Machine-learning estimates, not calculations

formula & theory & remark & work per unit area to separate the interface into two free surfaces [J/m2] \\
\hline
ThIr₅ (10-10) on top of ε-GaSe (0001) & surrogate r²SCAN+rVV10 & this method failed a lab check: work of separation & 1.31 \\
Rh₂P (111) on top of TeO₂ (110) & surrogate r²SCAN+rVV10 & this method failed a lab check: work of separation & 0.94 \\
MgPd (110) on top of Bi (0001) & surrogate r²SCAN+rVV10 & - & 1.01 \\
NbB (001) on top of ZrB₂ (0001) & surrogate r²SCAN+rVV10 & - & 5.2 \\
Sr₂Si (001) on top of SrO₂ (001) & surrogate r²SCAN+rVV10 & - & 1.39 \\
PdTe (10-10) on top of Ti₂Se (010) & surrogate r²SCAN+rVV10 & - & 2.2 \\
LaSb (100) on top of NbAu₂ (10-10) & surrogate r²SCAN+rVV10 & - & 2.58 \\
SmRh (111) on top of Mo₅Ge₃ (110) & surrogate r²SCAN+rVV10 & - & 3.61 \\